Crystal	Symmetry	System	Theory	Remark	Result
Ca2MgPt2(011) slab	#71	-	ML-r2SCAN meta-GGA	-	work function 3.06 eV
Tc3H(10-12) slab	#194	-	ML-r2SCAN meta-GGA	-	surface energy 2.63 J/m2
HgZn3Se4	Cm	-	ML-HSE06 hybrid DFT	-	predicted band gap 1.55 eV
LaRhPtAu2	#129	-	ML-r2SCAN meta-GGA	-	plasma frequency 3.54 eV
Pd4Al3Sb2Te3	#2	-	ML-r²SCAN+rVV10	-	energy of formation -0.49 eV/atom
ScFeTeO6	#163	-	ML-HSE06 hybrid DFT	-	electronic permittivity 4.32
Ag2CdSnSe2S2	#5	-	ML-HSE06 hybrid DFT	-	electronic permittivity 6.79
Ti2AgC	#164	-	ML-r²SCAN, quasi-harmonic to first order	-	mean linear thermal expansion at 300 K by r2SCAN 9.8 10⁻⁶/K
TlCl3	Pnma	-	ML-r²SCAN+rVV10	-	bulk modulus 22.3 GPa
SeO3	#12	-	ML-r²SCAN+rVV10	without LO-TO splitting	top optical phonon 1000 cm-1
Mg6Cu3Sc5	#8	-	ML-r2SCAN meta-GGA	-	predicted band gap 0.00 eV
MgBeTe2	I-42d	(110) surface	ML-r²SCAN+rVV10	-	ionization energy 5.83 eV
K3Rb21Ag8O8	P3m1	-	ML-r2SCAN meta-GGA	-	shear modulus 6.8 GPa
monolayer ZrNCl on Cu(111)	-	-	ML-r²SCAN+rVV10 with HSE06 band edges	this method failed a lab check	electron barrier 0.20 eV
Ga–Ge–Sb–S glass (7 at.% Ga, 16 at.% Ge, 47 at.% Sb and 30 at.% S)	-	-	an ML model of a learned potential	-	density 4.94 g/cm³
Sr5Sb4O15	#165	neutral v_O, O-rich	ML-HSE06 hybrid DFT	-	defect formation energy 3.18 eV
Sr2TaPt7P3	#119	-	ML-r2SCAN meta-GGA	-	energy of formation -0.95 eV/atom
BaSn2O3	#15	Ni_Sn	ML-HSE06 hybrid DFT	further charges may be stable	transition level above valence band (0/-1) 1.16 eV
Mo	-	dilute Ag dopant	ML-r2SCAN meta-GGA	-	heat of solution from its element 1.98 eV
Fr2PtSb(011) slab	#38	-	ML-r²SCAN+rVV10	-	work function 1.78 eV
Pb3CdO4	P-62c	-	ML-r²SCAN+U+rVV10	-	energy of formation -1.19 eV/atom
Ag9AlS6	#1	-	ML-r2SCAN meta-GGA	-	shear modulus 12.6 GPa
amorphous Mg46Ir28Al26 oxide	-	-	ML-r²SCAN+rVV10	a learned potential made the glass	Young's modulus 121 GPa
Fd-3m C(110)/Pnma YCuS2(100) stack	-	-	ML-r²SCAN+rVV10	this method failed a lab check	work of separation 1.21 J/m²